Values estimated by a neural network for materials that may not exist:

According to ML-DFT-r2SCAN, Y$_{3}$VB$_{7}$ (No. 63) has a bulk resistivity at room temperature of 65 μΩ-cm. At the ML-DFT-PBEsol level, Sr$_{2}$CuAu (No. 160) shows a bulk resistivity at room temperature of 13.8 μΩ-cm. According to ML-DFT-r2SCAN, Hf4GaSnO8 (Cm) has a bulk resistivity at room temperature of 46.4 μΩ-cm. According to ML-PBEsol + SOC, CeGd$_{3}$Sb$_{8}$Rh$_{3}$ (No. 139) has a bulk resistivity at room temperature of 51 μΩ-cm. According to ML-DFT-r2SCAN, Ba$_{3}$LiAl$_{2}$Ag$_{3}$As$_{6}$ (No. 186) has a bulk resistivity at room temperature of 82 μΩ-cm. At the ML-DFT-r2SCAN level, LiYGa$_{4}$ (No. 187) shows a bulk resistivity at room temperature of 33.7 μΩ-cm. At the ML-DFT-r2SCAN level, Co$_{2}$AlB$_{2}$ (No. 47) shows a bulk resistivity at room temperature of 22.1 μΩ-cm. At the ML-PBEsol + SOC level, MnInNi3Pt3 (Cmcm) shows a bulk resistivity at room temperature of 13.5 μΩ-cm. At the ML-PBEsol + SOC level, Zr6Sc4Sb8Se (P63/mcm) shows a bulk resistivity at room temperature of 64 μΩ-cm. At the ML-DFT-r2SCAN level, SrTi3Ni8Ru (P21/m) shows a bulk resistivity at room temperature of 49 μΩ-cm. According to ML-DFT-r2SCAN, FeCo$_{5}$In$_{2}$N$_{2}$ (No. 139) has a bulk resistivity at room temperature of 41.5 μΩ-cm. At the ML-DFT-r2SCAN level, TbFeZn$_{2}$ (No. 63) shows a bulk resistivity at room temperature of 53 μΩ-cm. At the ML-DFT-r2SCAN level, KAcAu$_{10}$ (No. 129) shows a bulk resistivity at room temperature of 20.5 μΩ-cm. At the ML-DFT-r2SCAN level, Y$_{3}$Hf$_{8}$Al$_{3}$Fe$_{2}$Si$_{8}$ (No. 65) shows a bulk resistivity at room temperature of 90 μΩ-cm. According to ML-PBEsol + SOC, ZrIrAl (No. 62) has a bulk resistivity at room temperature of 64 μΩ-cm. According to ML-DFT-r2SCAN, Sc4Ti3Cu (P4/mmm) has a bulk resistivity at room temperature of 107 μΩ-cm.